Estimates, from a fitted model

# ML-estimated mean atomic volume [Å³]; ML-estimated formation enthalpy per atom [eV/atom]; ML-estimated melting point [K]; ML-estimated bulk modulus [GPa]
BaInBr2N | 26.6, -1.35, 1051, 36.1
NaYIr3O8 | 11.51, -1.63, 1683, 189
CuGe2H2Cl3O2 | 18.65, -1.01, 462, 13.1
YAsTe2O8 | 14.26, -1.89, 1183, 63
Ca2TiPt2 | 21.6, -0.82, 1527, 85
DyY2BrO4 | 16.84, -3.69, 2287, 94
Rb3Li2Mo4AuO16 | 16.64, -2.00, 968, 30.2
Fe0.08Mn0.92V2HPb2O9 | 13.28, -1.93, 1131, 56
ZnHgAs2O7 | 13.03, -1.34, 1070, 82
Dy7Co3In3ClO19 | 12.70, -2.82, 1927, 171
AlGeBrO2 | 19.13, -2.06, 949, 27.7
Ag2CsSe6Te | 29.4, -0.30, 752, 20.9
Cu0.92Co0.08H6Pb4S2O14 | 12.27, -1.31, 834, 39.3
LiTlF4 | 12.02, -2.34, 805, 65
EuH3CMoO7 [P41, tetragonal] | 11.26, -1.88, 916, 54
AuDy3O6 | 13.63, -3.02, 2172, 159
Fe2MgS4 | 19.15, -0.83, 1287, 64
Na2SnS3 | 24.8, -1.01, 950, 24.7
SnGe3Te2Se2 | 26.3, -0.25, 818, 36.9
BaCd3Ag6S3Br8 | 26.9, -0.84, 891, 30.3
HoTlCo | 20.4, -0.30, 1288, 80
KCo2P2 | 17.48, -0.61, 1341, 60
HBr0.6Cl0.4 | 21.5, -0.45, 170, 6.7
GdAs4HO12 | 12.87, -1.82, 1083, 71